# Machine-learning estimates for real and hypothetical materials (not first-principles results)

Within ML-DFT-HSE06, Ca1 Fe2 O8 P2 in P2$_{1}$/c, no. 14 (remark: without LO-TO splitting) is found to have a highest zone-center phonon frequency of 1164 cm-1.

Within ML-r²SCAN+rVV10, indium strontium oxynitride glass (In$_{0.9}$Sr$_{0.1}$O$_{0.984}$N$_{0.311}$) (remark: a learned potential made the glass) is found to have a density of 6.58 g/cm³.

Within ML-r²SCAN+rVV10, CsTlBr4 in P21/c is found to have a mean electron effective mass of 0.70 m_e.

Within ML-DFT-r2SCAN, the (112) surface of CrRu4Ga2Al in P4/mmm is found to have a work function of 4.71 eV.

the junction between La$_{0.5}$Y$_{0.5}$ScO$_{3}$ and LaAl$_{0.25}$Sc$_{0.75}$O$_{3}$ grown on K$_{0.5}$Na$_{0.5}$NbO$_{3}$(001) was studied in an ML model of a dielectric-dependent hybrid with spin–orbit coupling (remark: this method failed a lab check), where its hole barrier from the first layer into the second equals -0.05 eV.

Mg1 Se3 Sr2 in Imm2, no. 44 was studied in ML-r²SCAN+rVV10, where its hole mass equals 0.90 m_e.

Within ML-r²SCAN and r²SCAN+rVV10, C1 Cl2 Sc2 in R-3m, no. 166 is found to have an electronic permittivity of 6.94.

Within ML-DFT-r2SCAN, Ca1 O5 Pb2 in C2/m, no. 12 is found to have an electronic permittivity of 5.12.